Task: estimate the ML-r²SCAN result for largely disordered Cd3Ca on a-HfO2, with 4.5 interfacial O atoms per nm² (remark: a learned potential made the glass).
Answer: unrelaxed work of separation 3.26 J/m²